Machine-learning estimates, not calculations

When Pnnm Pd$_2$B (101) grown on Fm-3m InTe (111) is calculated with surrogate r2SCAN+rVV10, the separation work is 1.65 J/m².